crystal	symmetry	theory	energy spacing of the two uppermost valence bands [eV]
CrHgIO6	#149	ML-r2SCAN meta-GGA	0.026
PbTl2F8	#12	ML-r2SCAN meta-GGA	0.761
TiRh2SrO6	#15	ML-r2SCAN meta-GGA	0.039
ordered Ba0.5Sr0.5CrO4	#148	ML-r2SCAN meta-GGA	0.001
C18H10F2N4O4	#2	ML-r²SCAN+rVV10	0.064
Ge15Br9BF2O3	#2	ML-r²SCAN+rVV10	0.059
MgAsCl10B	#62	ML-r2SCAN meta-GGA	0.001
CsSr2F5	I4/mmm	ML-r²SCAN+rVV10	0.003
MgSiF6	#225	ML-r2SCAN meta-GGA	0.001
Cs2TeI4Br2	#139	ML-r²SCAN+rVV10	0.403
Cs3Ho2Cl9	R-3c	ML-r²SCAN+rVV10	0.004
Zn6OSe3S2	#12	ML-r²SCAN+rVV10	0.043